ZnPt₅Pd₂ (Imma) was studied in ML-r²SCAN, where its CIELAB lightness L* equals 87.8.